Machine-learning estimates, not calculations

ML-predicted HSE gives a defect pair of the O interstitial and a Zr-for-W substitution in 2H-WS2 an association energy (energy cost of separating the pair) for Fermi level at the valence band maximum of 0.74 eV.
estimated HSE gives a defect pair of a Sc-for-Mg substitution and a Cd-for-Mg substitution in B1 MgO an association energy (energy cost of separating the pair) for (Cd_Mg-Sc_Mg)⁰ formed from Cd_Mg⁰ + Sc_Mg⁰ of 0.4 eV.
ML-estimated HSE predicts that B on Si's site next to Mg on Si's site in 4H-SiC (P63mc) has an association energy (energy cost of separating the pair) for (B_Si-Mg_Si)³⁻ formed from B_Si⁻ + Mg_Si²⁻ of -0.86 eV.
estimated HSE predicts that Ga on In's site next to I on O's site in bixbyite In2O3 (Ia-3) has an association energy (energy cost of separating the pair) for (Ga_In-I_O)⁵⁺ formed from Ga_In⁺ + I_O³⁺ + h⁺ of 0.63 eV.
ML-estimated HSE gives S on N's site next to Sb on Ga's site in wurtzite GaN (P63mc) an association energy (energy cost of separating the pair) for (S_N-Sb_Ga)³⁺ formed from S_N⁺ + Sb_Ga²⁺ of -1.43 eV.
ML-predicted HSE predicts that a defect pair of a S-for-O substitution and an Al-for-Hf substitution in ordered Hf0.5Zr0.5O2 (Pc, #7) (modeled as an ordered alloy) has an association energy (energy cost of separating the pair) for (Al_Hf-S_O)⁻ formed from Al_Hf⁻ + S_O⁰ of 1.08 eV.
ML-estimated HSE predicts that a defect pair of the C interstitial and Ag on a lattice site in diamond cubic Si (Fd-3m, #227) has an association energy (energy cost of separating the pair) for (Ag_Si-C_i)²⁻ formed from Ag_Si⁻ + C_i⁻ of 1.48 eV.
ML-predicted HSE gives a defect pair of a Zn vacancy defect and a Ca-for-Zn substitution in wurtzite ZnO (P63mc, #186) an association energy (energy cost of separating the pair) for neutral pair from neutral constituents of 0.41 eV.
ML-estimated HSE predicts that N on O's site next to Te on O's site in HfO2 (Pca21) has an association energy (energy cost of separating the pair) for (N_O-Te_O)⁻ formed from N_O⁻ + Te_O⁰ of 0.24 eV.
ML-predicted HSE gives a defect pair of a Cd-for-Si substitution and a C-for-O substitution in hafnon (HfSiO4) an association energy (energy cost of separating the pair) for Fermi level at the valence band maximum of 2.5 eV.
ML-HSE gives a defect pair of a Zr-for-Si substitution and an Y-for-Si substitution in low quartz (SiO2) an association energy (energy cost of separating the pair) for neutral pair from neutral constituents of 0.42 eV.
ML-estimated HSE predicts that a defect pair of Ge on a lattice site and Co on a lattice site in cubic diamond (C) has an association energy (energy cost of separating the pair) for (Co_C-Ge_C)⁰ formed from Co_C⁰ + Ge_C⁰ of -0.81 eV.
estimated HSE gives a defect pair of the Al self-interstitial and a W-for-Al substitution in wurtzite AlN an association energy (energy cost of separating the pair) for neutral pair from neutral constituents of 3.76 eV.
ML-predicted HSE gives a defect pair of O on the Ga site and a K-for-Ga substitution in monoclinic Ga2O3 an association energy (energy cost of separating the pair) for (K_Ga-O_Ga)³⁻ formed from K_Ga²⁻ + O_Ga⁻ of 0.92 eV.
ML-HSE gives a defect pair of a Be-for-In substitution and a Ba-for-In substitution in InGaZnO4 (P2/m, #10) (modeled as an ordered alloy) an association energy (energy cost of separating the pair) for neutral pair from neutral constituents of 1.32 eV.
ML-HSE gives Be on Zr's site next to Sc on Zr's site in monoclinic ZrO2 (P21/c) an association energy (energy cost of separating the pair) for (Be_Zr-Sc_Zr)⁰ formed from Be_Zr⁺ + Sc_Zr⁻ of 0.88 eV.